Estimates from a network trained on simulations (not simulated directly).

Task: estimate the ML-r2SCAN with HSE06 band edges result for V_K in K5Y2Si4O13F (P21/m) (growth conditions most conducive to defect formation) (remark: further charges may be stable).
Answer: midgap formation energy -0.30 eV

Task: estimate the ML-r2SCAN with HSE06 band edges result for F on O's site in BaGeO3 (C2/c) (in the growth that favours it most) (remark: further charges may be stable).
Answer: midgap formation energy 0.59 eV

Q: What does ML-r2SCAN+rVV10 with HSE06 band edges give for V_Mg in Mg4MnTe5 (I-4) (growth conditions most conducive to defect formation) (remark: further charges may be stable)?
A: The midgap formation energy is 1.17 eV.

Q: What does ML-r2SCAN with HSE06 band edges give for H_i in GeIrSe (P21) (growth conditions most conducive to defect formation) (remark: further charges may be stable)?
A: The midgap formation energy is 1.21 eV.

Task: estimate the ML model of the study of a defect (r2SCAN, against HSE06's band edges) result for Co on Al's site in In3AlP4 (I-42m) (remark: further charges may be stable).
Answer: defect formation energy (DFE) with EF at the center of the band gap, under defect-favoring growth conditions 1.51 eV

Task: estimate the ML-r2SCAN with HSE06 band edges result for Tb_Y in weberite-type Y3TaO7 (C2221) (growth conditions most conducive to defect formation) (remark: further charges may be stable).
Answer: midgap formation energy -0.02 eV

Q: What does ML-r2SCAN with HSE06 band edges give for Se on S's site in Cu4NiGe2Se3S4 (P1) (in the growth that favours it most) (remark: further charges may be stable)?
A: The midgap formation energy is 0.03 eV.

Q: What does ML-r2SCAN with HSE06 band edges give for Cr on In's site in In2Ga4S9 (P-4n2) (in the growth that favours it most) (remark: further charges may be stable)?
A: The midgap formation energy is 1.16 eV.

Q: What does ML-r2SCAN with HSE06 band edges give for Mg on Sc's site in ScInO3 (R-3) (in the growth that favours it most) (remark: further charges may be stable)?
A: The midgap formation energy is 0.35 eV.

Task: estimate the ML-r2SCAN with HSE06 band edges result for Ce on Ba's site in BaCeN2 (P4/nmm) (in the growth that favours it most) (remark: further charges may be stable).
Answer: midgap formation energy -0.24 eV

Q: What does an ML model of the study of a defect (r2SCAN+rVV10, against HSE06's band edges) give for V_Te in RbBa2ScTe4 (Cmmm) (remark: further charges may be stable)?
A: The defect formation energy (DFE) with EF at the center of the band gap, under defect-favoring growth conditions is 0.45 eV.

Task: estimate the ML-r2SCAN with HSE06 band edges result for N_O in MgZn7O8 (Cm) (growth conditions most conducive to defect formation) (remark: further charges may be stable).
Answer: midgap formation energy 2.45 eV

Task: estimate the ML-r2SCAN with HSE06 band edges result for S_i in Y2S3 (P-1) (growth conditions most conducive to defect formation) (remark: further charges may be stable).
Answer: midgap formation energy 0.93 eV

Task: estimate the ML-r2SCAN+rVV10 with HSE06 band edges result for V_Se in SmRhSe3 (Pnma) (growth conditions most conducive to defect formation) (remark: further charges may be stable).
Answer: midgap formation energy 1.66 eV

Task: estimate the ML-r2SCAN with HSE06 band edges result for Ni_Ga in Ca5Nb4Ga2O18 (P21/c) (growth conditions most conducive to defect formation) (remark: further charges may be stable).
Answer: midgap formation energy 0.14 eV

Task: estimate the ML-r2SCAN with HSE06 band edges result for Y_Ba in Ba4Ti3O10 (Fmm2) (growth conditions most conducive to defect formation) (remark: further charges may be stable).
Answer: midgap formation energy -1.04 eV